1. Ho4PdGa12 (Im-3m): ML-r2SCAN meta-GGA (remark: 4f levels left out) predicted band gap 0.0 eV
2. interface of PbHfO3 with BaSnO3 (substrate: LaScO3(001)): an ML model of a dielectric-dependent hybrid+SOC (remark: this method failed a lab check) hole barrier from the first layer into the second 1.4 eV